Compound & Space group & System & Theory & Remark & Result \\
\hline
amorphous Ge$_{29}$Te$_{66}$Se$_5$ (at.%) & - & - & ML-r2SCAN+rVV10 & a learned potential made the glass & formation energy per atom (E$_{form}$) 0.05 eV/atom \\
rhombohedral Li$_2$MgMnF$_6$ & R3 & - & ML-r2SCAN+U & without LO-TO splitting & highest-frequency Γ mode without LO–TO splitting 527 cm^-1 \\
orthorhombic CaSnO$_3$ (010) with a monoclinic PrNbO$_4$ (010) overlayer & - & - & ML-r2SCAN+rVV10 & this method failed a lab check & ideal work of separation 1.85 J m⁻² \\
tetragonal CaSnTe$_2$ & P4/mmm & (110) face & ML-RPBE & - & H adsorption energy (RPBE) 1.17 eV \\
monoclinic Gd$_2$V$_5$P$_6$Rh$_5$ & P2/m & - & ML-r2SCAN & - & ΔE$_f$ -1.02 eV/atom \\
trigonal Ti$_2$NC & P-3m1 & - & ML-r2SCAN & - & estimated band gap 0.00 eV \\
monoclinic KAc$_2$TaO$_6$ & C2/m & (40-3) face & ML-r2SCAN & - & surface energy γ 0.76 J m⁻² \\
triclinic Rb$_2$YNp$_3$O$_{12}$ & P-1 & temp. 300 K & ML-r2SCAN+U & - & lattice thermal conductivity without isotope scattering 1.60 W m-1 K-1 \\
MgAs2 & P21/c & (100) surface & ML-r2SCAN & - & E$_{vac}$ − E$_{VBM}$ 4.37 eV \\
Al$_{0.75}$Ga$_{0.25}$As$_{0.375}$P$_{0.4375}$Sb$_{0.1875}$/SiGe (96.875% Ge) heterostructure, strained to Ge (110) & - & - & ML-HSE06+SOC & this method failed a lab check & valence-band offset (Al$_{0.75}$Ga$_{0.25}$As$_{0.375}$P$_{0.4375}$Sb$_{0.1875}$ minus Si$_{0.03125}$Ge$_{0.96875}$) -0.93 eV \\
monoclinic Pd$_3$SbAl & C2/m & - & ML-HSE06 & - & estimated band gap 0.00 eV \\
MgEr on InP(110) & - & - & ML-r2SCAN with HSE06 band edges & this method failed a lab check; 4f levels left out & E$_c$ − E$_F$ at the interface 0.17 eV \\
tetragonal Be$_2$SiCN$_4$ & I-42m & neutral vacancy on the N sublattice, in the nitrogen-rich limit & ML-LDA & - & E$_f$ 4.88 eV \\
cubic Cu$_4$ScGa & F-43m & - & ML-r2SCAN, quasi-harmonic to first order & - & r2SCAN-calculated average linear thermal expansivity at T = 300 K 15.3 ×10⁻⁶ K⁻¹ \\
VW2Mo & F-43m & (111) surface & ML-r2SCAN & - & surface energy γ 3.60 J m⁻² \\
monoclinic RbPbAsO$_4$ & P2$_1$/m & Pb diffusion via vacancies, ion charge: -1, path: the easiest & ML-HSE06 on a learned potential's paths & - & barrier height for migration 1.06 eV \\
hexagonal Zr$_5$Si$_3$P & P6$_3$/mcm & (11-22) face & ML-r2SCAN & - & work function 3.73 eV \\
Fm-3m LaBi(100) on Pbcm TlF(100) & - & - & ML-r2SCAN+rVV10 with HSE06 band edges & this method failed a lab check & E$_c$ − E$_F$ at the interface 0.62 eV \\
rhombohedral Ti$_2$W$_5$Fe$_6$ & R-3m & - & ML-r2SCAN & - & K$_0$ 205 GPa \\
amorphous Si61C31H8 at 2.149 g/cm³ & - & - & ML-r2SCAN+rVV10 & a learned potential made the glass & Young's modulus 118 GPa \\
amorphous TiO$_2$–La$_2$O$_3$–HfO$_2$ (73.8 mol% TiO$_2$, 19 mol% La$_2$O$_3$, 7.1 mol% HfO$_2$) & - & - & ML-r2SCAN+rVV10 & a learned potential made the glass & material density 5.19 g/cm3 \\
Ge (110) contacted by Y$_5$Si$_3$ & - & - & ML-r2SCAN & - & interfacial energy -0.68 J m⁻² \\
orthorhombic La$_2$Pd$_4$Pt$_3$ & Cmce & - & ML-r2SCAN & - & plasma energy ħω_p 2.85 eV \\
Zn12Cd4Te4Se9S3 & P21/c & - & ML-r2SCAN+rVV10 & - & ΔE$_f$ -0.72 eV/atom \\
Pm-3m ScPd3(111) on R-3c AlF3(10-11) & - & - & ML-r2SCAN+rVV10 with HSE06 band edges & this method failed a lab check & E$_c$ − E$_F$ at the interface 3.43 eV \\
amorphous Ni95Ga5 oxide & - & - & ML-r2SCAN & a learned potential made the glass & DC dielectric constant 12.4 \\
cubic Sr$_2$Sn & Fm-3m & diffusion of interstitial Sr, ion charge: 2, path: the easiest & ML-HSE06 on a learned potential's paths & - & barrier height for migration 0.58 eV \\
Ca4SnAs & Imma & - & ML-r2SCAN & - & resistivity ρ at 300 K 51 micro-ohm cm \\
cubic SrZrO$_3$ (110) with an orthorhombic ZnSb (010) overlayer & - & - & ML-r2SCAN+rVV10 & this method failed a lab check & ideal work of separation 0.85 J m⁻² \\
MoSi$_2$ (101)–Rh (001) interface & - & - & ML-r2SCAN+rVV10 & this method failed a lab check & ideal work of separation 5.10 J m⁻² \\
amorphous Al70Ge23Si7 oxide & - & - & ML-r2SCAN & a learned potential made the glass & DC dielectric constant 8.4 \\
hexagonal RbIn$_3$As$_5$Cl$_4$F$_{13}$ & P6$_3$mc & - & ML-HSE06 & - & electronic part of the relative permittivity (ε$_{el}$) 2.77 \\